Estimates for ideal, clean interfaces

Q: What does surrogate r2SCAN+rVV10 give for a film of cubic BeS (110) on cubic MgTe2 (110)?
A: The work of separation is 0.4 J/m².

Task: estimate the surrogate r2SCAN+rVV10 result for a film of cubic AlSb (111)B on cubic CdSe (111)A.
Answer: work of separation 1.9 J/m²

Task: estimate the surrogate r2SCAN+rVV10 result for MoO2 (100) (tugarinovite structure) covered by Cu3Au (111) (remark: this method has passed no lab check, and failed one on pairs that react).
Answer: work of separation 1.6 J/m²

Task: estimate the surrogate r2SCAN+rVV10 result for a film of hexagonal Tc (0001) on cubic MgCu2 (100).
Answer: work of separation 3.2 J/m²